ML-r2SCAN predicts that Mn2 N7 Ti1 Zr6 (space group Cmmm) has a plasma frequency of 3.3 eV.
ML-r2SCAN gives Al15 Cu3 Fe1 Ni2 Pt19 (space group P4₂/mmc) a plasma frequency of 4.0 eV.
ML-r2SCAN gives ZnCu2Ir6Pd6 (space group Imm2) a plasma frequency of 4.1 eV.
ML-r2SCAN predicts that Ca1 Ge1 La1 Zn1 (space group F4̄3m) has a plasma frequency of 4.0 eV.
ML-r2SCAN gives K4Ca4Cu2AsP (space group Pmmm) a plasma frequency of 2.0 eV.
ML-r2SCAN gives Au1 Nb6 Ta15 (space group R3m) a plasma frequency of 3.6 eV.
ML-r2SCAN predicts that Ga2 Rh2 Tm1 (space group I4/mmm) has a plasma frequency of 5.0 eV.
ML-r2SCAN gives As1 Ir2 O5 (space group Pnma) a plasma frequency of 2.0 eV.
ML-r2SCAN predicts that Fe6 Sn6 Tm1 (space group P3̄m1) has a plasma energy ħω_p (r2SCAN) of 2.5 eV.
ML-r2SCAN gives Co1 Zn2 Zr2 (space group C2/m) a plasma frequency of 2.5 eV.
ML-r2SCAN gives Mg12InGa3 (space group P4/mmm) a plasma frequency of 7.2 eV.
ML-r2SCAN+rVV10 predicts that Pt3 Sb4 Se2 (space group P31m) has a plasma frequency of 3.9 eV.
ML-r2SCAN predicts that Nb2 Se2 Te1 (space group P2₁/m) has a plasma frequency of 1.7 eV.
ML-r2SCAN predicts that La2BaPt2Zn3 (space group Cm) has a plasma frequency of 3.1 eV.
ML-r2SCAN gives Ag1 Sr2 Zn3 (space group P1) a plasma frequency of 3.7 eV.
ML-r2SCAN predicts that As1 Hf1 Pt1 Rh1 (space group Pmmm) has a plasma frequency of 4.3 eV.